Calculated results with some random noise added

## baddeleyite-type HfO₂, substitutional tungsten impurity at the hafnium site
approximate hybrid DFT (HSE06) results
transition level above valence band (+2/+1): 2.53 eV

## baddeleyite (ZrO₂), yttrium–nitrogen defect pair (Y_Zr–N_O)
approximate hybrid DFT (HSE06) results
remark: N_O–Y_Zr(+6) has rearranged away from the named sites; the host may rearrange around N_O–Y_Zr(+6); N_O–Y_Zr(+6) may not be converged
transition level above valence band (+6/+4): 0.83 eV

## corundum (Al₂O₃), oxygen–fluorine defect pair (Oᵢ–F_O)
approximate hybrid DFT (HSE06) results
remark: the host may rearrange around F_O–O_i(+2); the host may rearrange around F_O–O_i(+1)
transition level above valence band (+2/+1): 0.86 eV